Machine-learning estimates for materials that may not exist (not calculations).

Compound & Symmetry & Theory & Remark & Result \\
\hline
Ca(001) on ZnGa2O4(001) (spinel structure) & - & ML-r2SCAN+rVV10 & this method failed a lab check & work of separation 2.2 J/m² \\
orthorhombic In3Ir2Zr2Zn & Amm2, #38 & ML-DFT (r2SCAN) & - & bulk modulus 132 GPa \\